| crystal | symmetry | case | theory | VBM depth below vacuum [eV] |
|---|---|---|---|---|
| MgAlO(BO3) | #37 | (010) slab | ML-DFT (r2SCAN) | 7.13 |